| crystal | space group | case | method | remark | result |
|---|---|---|---|---|---|
| hexagonal Ge$_7$Ir$_5$Mo$_{35}$Pd$_{14}$Ru$_3$ | P6$_3$mc | - | ML-r2SCAN | - | elastic constant (C13) 168 GPa |
| tetragonal Ga$_5$InLaNi | P$\bar{4}$2m | - | ML-r2SCAN | - | reflectance (450 nm) 60.9 % |
| Ca4Mn2Cu3As6Au | Cmcm | - | ML-r2SCAN | - | interband ε2 (1.25 eV) 8.3 |
| tetragonal InSrZn$_2$ | P4/mmm | - | ML-r2SCAN | - | reflectance (550 nm) 70.1 % |
| Dy2PF2 | Pmc21 | - | ML-r2SCAN+rVV10 | 4f moments left out | net moment 0.000 μB per atom |
| orthorhombic CsPtRbTe$_2$ | Imm2 | - | ML-r2SCAN+rVV10 shifted to the HSE06 gap | - | refractive index at 589 nm (along c) 2.31 |
| La4P2S3 | P-1 | at 300 K | ML-r2SCAN | - | four phonon percent of heat carrying phonons scattering 4.61 |
| tetragonal Al$_2$Cu$_2$Fe$_4$NiZn$_5$ | I4/mmm | - | ML-r2SCAN | - | interband ε2 (5 eV) 8.14 |
| orthorhombic N$_5$ScSrZr$_2$ | Immm | - | ML-r2SCAN | - | estimated band gap with spin-orbit coupling 0.50 eV |
| monoclinic Bi$_2$MgMnO$_6$ | C2/c | - | ML-r2SCAN+U | - | Debye temperature of the mean phonon frequency 632 K |
| ErO8P2Tl3 | P-3m1 | - | ML-r2SCAN | - | distance to the next valence band 0.011 eV |
| orthorhombic Co$_3$Hf$_2$Ni$_3$ | Pmmm | - | ML-r2SCAN | - | mean sound speed 3.20 km/s |
| rhombohedral La$_2$NiO$_6$Sn | R$\bar{3}$ | - | ML-r2SCAN+U | - | vibrational free energy (298 K) 22 meV/atom |
| tetragonal AgAu$_4$Ba$_6$MgZn$_2$ | I$\bar{4}$2m | - | ML-r2SCAN | - | longitudinal sound speed 2.49 km/s |
| Na4Rh3NpS8 | R-3m | - | ML-r2SCAN shifted to the HSE06 gap | - | refractive index at 589 nm 3.24 |
| Ni (111) bonded to Ta$_2$C (01$\bar{1}$1) | - | - | ML-r2SCAN+rVV10 | this method failed a lab check | work of adhesion (at most twice the metal's surface energy) 4.35 J/m² |